| Compound | Symmetry | Case | Method | Work function φ [eV] |
|---|---|---|---|---|
| tetragonal Ti3Pd6Co | P4/mmm, tetragonal | (110) face | ML-r2SCAN meta-GGA | 4.49 |